# Surrogate-model predictions for known or invented materials (not first-principles results)

ML-r2SCAN run on LaTaO4 (space group P2/c) (remark: without LO-TO splitting) finished: ω_max(Γ) = 803 cm⁻¹
ML-r2SCAN run on Y4Zr3Pa2Ga6 (space group Cm) (remark: without LO-TO splitting) finished: ω_max(Γ) = 215 cm⁻¹
ML-r2SCAN run on Ba15Ce2Zn3Ga2Rh3O30 (space group P21) (remark: without LO-TO splitting) finished: ω_max(Γ) = 689 cm⁻¹
ML-r2SCAN run on MnTiSe4 (space group P-3m1) (remark: without LO-TO splitting) finished: ω_max(Γ) = 306 cm⁻¹
ML-r²SCAN+rVV10 run on Fe2Te4MoWSe4 (space group P-1) (remark: without LO-TO splitting) finished: ω_max(Γ) = 313 cm⁻¹
ML-r2SCAN run on Tb3Cu3Bi4 (space group I-43d) (remark: without LO-TO splitting) finished: ω_max(Γ) = 182 cm⁻¹
ML-r2SCAN run on Ca3(PO4)2 (space group R-3) (remark: without LO-TO splitting) finished: ω_max(Γ) = 1095 cm⁻¹
ML-r²SCAN+U run on Ti4MnGePb2O12 (space group R3) (remark: without LO-TO splitting) finished: ω_max(Γ) = 754 cm⁻¹
ML-HSE06 run on TiSnO4 (space group Pbcn) (remark: without LO-TO splitting) finished: ω_max(Γ) = 812 cm⁻¹
ML-r2SCAN run on TaNb2Cu9O12F9 (space group R3) (remark: without LO-TO splitting) finished: ω_max(Γ) = 861 cm⁻¹
ML-r2SCAN run on tetragonal TaPO5 (remark: without LO-TO splitting) finished: ω_max(Γ) = 1146 cm⁻¹
ML-r2SCAN run on SrLaZnRuO6 (space group Pc) (remark: without LO-TO splitting) finished: ω_max(Γ) = 714 cm⁻¹
ML-r2SCAN run on ordered Ba0.5Ca0.5F2 (space group R-3m) (remark: without LO-TO splitting) finished: ω_max(Γ) = 365 cm⁻¹
ML-r2SCAN run on KErO2 (space group R-3m) (remark: without LO-TO splitting) finished: ω_max(Γ) = 490 cm⁻¹
ML-r²SCAN+rVV10 run on Rb8Be3SnSe8 (space group P21/m) (remark: without LO-TO splitting) finished: ω_max(Γ) = 676 cm⁻¹
ML-r2SCAN run on Sr4Cd3F14 (space group P-62m) (remark: without LO-TO splitting) finished: ω_max(Γ) = 409 cm⁻¹
ML-r2SCAN run on HfSnF8 (space group Cmmm) (remark: without LO-TO splitting) finished: ω_max(Γ) = 706 cm⁻¹
ML-r²SCANh run on Cs3Mo2O7Br (space group P63/mmc) (remark: without LO-TO splitting) finished: ω_max(Γ) = 980 cm⁻¹
ML-r2SCAN run on KRaPO4 (space group Pnma) (remark: without LO-TO splitting) finished: ω_max(Γ) = 1065 cm⁻¹
ML-r2SCAN run on CsSmAlIO7 (space group Pnma) (remark: without LO-TO splitting) finished: ω_max(Γ) = 830 cm⁻¹
ML-r2SCAN run on Ba2Sc2O5 (space group C2/m) (remark: without LO-TO splitting) finished: ω_max(Γ) = 671 cm⁻¹
ML-r²SCAN+U run on MgCrInO4 (space group P4122) (remark: without LO-TO splitting) finished: ω_max(Γ) = 675 cm⁻¹
ML-r2SCAN run on Ni2Po2Sb3Te9W6 (space group Pmn21) (remark: without LO-TO splitting) finished: ω_max(Γ) = 257 cm⁻¹
ML-r²SCAN+rVV10 run on Li4BaSb2 (space group R-3m) (remark: without LO-TO splitting) finished: ω_max(Γ) = 375 cm⁻¹